Machine-learning estimates, not calculations

We ran surrogate r2SCAN+rVV10 on a ZnS(110) (F-43m)/BaBiO3(111) (C2/m) stack and found that its work of separation is 0.8 J/m².
We ran surrogate r2SCAN+rVV10 on a NdMg2(111) (Fd-3m)/Co2Al9(101) (P21/c) stack and found that its work of separation is 2.7 J/m².